Rough figures, taken from calculations and perturbed at random.

The table lists the approximate r²SCAN Em (3D) for V_Co-mediated In_Co diffusion in fluorite-type CoSi2 as about 2.7 eV.
When S substituting for Ge in the amorphous layer at the Ti0.50(Si,Ge)0.50/Si0.5Ge0.5 interface (site 3, coordinated by 4 Ti and 3 Si, wide sample 3) is treated with approximate r2SCAN (Ansatz, unrelaxed), the electron Schottky barrier shift ΔφBn is about -0.01 eV.
If approximate r²SCAN is used for germanium substituted for gallium at the interface of InAs grown on GaSb(001) (1.33×10¹⁴ per cm²), the resulting energy change on moving the impurity from the main interface site to the gallium site in the eighth atomic layer of GaSb is about 0.0 eV.
When a vacancy of O next to interstitial H in alpha-Al2O3 (R-3c) is treated with approximate HSE, the trap depth Ec − Et (3-/1-) is about 0.0 eV.
The short answer is that the approximate r²SCAN segregation energy from bulk Ge for Tl_Ge at the GaAs/Ge(001) heterointerface (0.78×10¹⁴ per cm²) is about -0.6 eV.
The approximate HSE06 + spin-orbit coupling functional places the electron barrier from ZnSe into MgS0.875Se0.125 for the interface of ZnSe with MgS0.875Se0.125, (001) orientation, at the in-plane lattice constant of ZnSe at about 0.39 eV.
When trigonal Tm2O2S(0001)/tetragonal SrS2(100) (remark: 4f levels left out) is treated with approximate r2SCAN+rVV10 with HSE06 band edges, the hole barrier from Tm2O2S into SrS2 is about -1.10 eV.
Estimated per-defect segregation energy for a Σ11(113) grain boundary in Cu with C in hole 1 and C in hole 3 (approximate r2SCAN (Ansatz, relaxing)): about -0.94 eV.
This section concerns a defect pair of a vacancy on the Zn sublattice and an Al substitutional on Zn (VZn–AlZn) in zinc-blende ZnS, whose minimum computed energy of the pair at 5.39 Å relative to the pair at its shortest separation (total charge -1) in approximate r²SCAN is 0.38 eV.
Next is the boron impurity occupying silicon site 1 in plane 3, surrounded by 4 Si, at an amorphous Ti0.50Si0.50 contact on silicon (sample 13), where approximate HSE06 + spin-orbit coupling puts the electron Schottky barrier shift ΔφBn at about 0.40 eV.
In this work, the Gibbs energy of GB segregation for In-doped Pd at 550 K at the approximate r²SCAN level is about 0.0 eV.
